Surrogate-model predictions

compound & system & theory & Eb for (Sb_Si–O_i)^1- formed from Sb_Si^1+ + O_i^2- (isolated defects minus complex) [eV] \\
\hline
4H-carborundum & nearest-neighbor O_i–Sb_Si pair & ML-HSE & 0.94 \\